Machine-learning estimates, not calculations

ML-r²SCAN+rVV10 run on cubic BaNbO3 (100)/tetragonal BaTiO3 (110) interface (remark: this method failed a lab check: work of separation) finished: work of separation = 1.91 J/m²
ML-r²SCAN+rVV10 run on cubic HfC (100)/monoclinic LaTaO4 (100) interface (remark: this method failed a lab check: work of separation) finished: work of separation = 0.91 J/m²
ML-r²SCAN+rVV10 run on AlB2-type YSi2 (11-20)/tetragonal K2PdCl4 (100) interface (remark: this method failed a lab check: work of separation) finished: work of separation = 0.4 J/m²
ML-r²SCAN+rVV10 run on fcc Rh (100)/tetragonal BiOI (001) interface (remark: this method failed a lab check: work of separation) finished: work of separation = 0.96 J/m²
ML-r²SCAN+rVV10 run on tetragonal HfH2 (101)/TiO2 (112) (I41/amd) interface (remark: this method failed a lab check: work of separation) finished: work of separation = 1.55 J/m²
ML-r²SCAN+rVV10 run on hexagonal Cd (10-10)/CdSb-type ZnAs (010) interface (remark: this method failed a lab check: work of separation) finished: work of separation = 1.03 J/m²
ML-r²SCAN+rVV10 run on B20 PdGa (100)/tetragonal Ta2Si (101) interface finished: work of separation = 3.15 J/m²
ML-r²SCAN+rVV10 run on hexagonal MoSe2 (0001)/hexagonal Na3P (10-10) interface finished: work of separation = 0.37 J/m²
ML-r²SCAN+rVV10 run on orthorhombic Cr3C2 (001)/hexagonal Hf (10-10) interface finished: work of separation = 4.43 J/m²
ML-r²SCAN+rVV10 run on B27-TiB (101)/orthorhombic P (010) interface (remark: this method failed a lab check: work of separation) finished: work of separation = 3.28 J/m²
ML-r²SCAN+rVV10 run on orthorhombic MoO3 (100)/trigonal SrSb2O6 (10-12) interface finished: work of separation = 0.37 J/m²
ML-r²SCAN+rVV10 run on anti-bixbyite Mg3P2 (110)/orthorhombic SrGd2O4 (001) interface finished: work of separation = 1.04 J/m²
ML-r²SCAN+rVV10 run on Pm-3m CsCl(110) on I-4 ZnGa2Te4(100) finished: work of separation = 0.18 J/m²
ML-r²SCAN+rVV10 run on Cmce CoGe2(110) on I-42m Cu2CdSiTe4(103) (remark: this method failed a lab check: work of separation) finished: work of separation = 1.51 J/m²
ML-r²SCAN+rVV10 run on rutile CoF2 (100)/trigonal Tm2O2S (0001) interface finished: work of separation = 1.01 J/m²
ML-r²SCAN+rVV10 run on tetragonal ScVO4 (101)/orthorhombic Ca3GeO (121) interface finished: work of separation = 1.84 J/m²
ML-r²SCAN+rVV10 run on rhombohedral KLaO2 (0001)/rhombohedral CsICl2 (11-20) interface finished: work of separation = 0.49 J/m²
ML-r²SCAN+rVV10 run on Pm-3m HfIr3(111) on R-3 MgPdF6(01-12) (remark: this method failed a lab check: work of separation) finished: work of separation = 2.97 J/m²
ML-r²SCAN+rVV10 run on P63/mcm Y5Ge3(0001) on Fm-3m VN(100) finished: work of separation = 1.74 J/m²
ML-r²SCAN+rVV10 run on cubic DyH2 (111)/hexagonal Ta4AlC3 (0001) interface finished: work of separation = 2.51 J/m²
ML-r²SCAN+rVV10 run on cubic ScPt3 (100)/hexagonal Zr (0001) interface finished: work of separation = 5.64 J/m²
ML-r²SCAN+rVV10 run on L10 NbIr (101)/cubic LaSn3 (110) interface finished: work of separation = 2.63 J/m²
ML-r²SCAN+rVV10 run on orthorhombic BaPbO3 (121)/cubic Ag3PO4 (110) interface finished: work of separation = 1.23 J/m²
ML-r²SCAN+rVV10 run on hexagonal BaAgP (0001)/monoclinic MgGeO3 (110) interface finished: work of separation = 0.61 J/m²
ML-r²SCAN+rVV10 run on tetragonal CdZnTe2 (100) [zincblende (110)]/cubic GaAs (110) interface finished: work of separation = 0.47 J/m²
ML-r²SCAN+rVV10 run on hexagonal YCuO2 (11-22)/zinc-blende AlSb (100) interface finished: work of separation = 1.61 J/m²
ML-r²SCAN+rVV10 run on cubic DyH2 (110)/rhombohedral B13C2 (01-12) interface finished: work of separation = 3.29 J/m²
ML-r²SCAN+rVV10 run on rhombohedral RbYS2 (10-14)/SnSe (100) (Pnma) interface finished: work of separation = 0.5 J/m²
ML-r²SCAN+rVV10 run on cubic VH2 (110)/orthorhombic Pb2OClF (010) interface (remark: this method failed a lab check: work of separation) finished: work of separation = 0.65 J/m²
ML-r²SCAN+rVV10 run on hexagonal Ru (10-11)/trigonal MgBe2N2 (0001) interface (remark: this method failed a lab check: work of separation) finished: work of separation = 2.06 J/m²
ML-r²SCAN+rVV10 run on hexagonal AuSn (0001)/hexagonal Nb4AlC3 (0001) interface finished: work of separation = 3.42 J/m²
ML-r²SCAN+rVV10 run on cubic Ir (111)/tetragonal Mo5Ge3 (101) interface finished: work of separation = 4.88 J/m²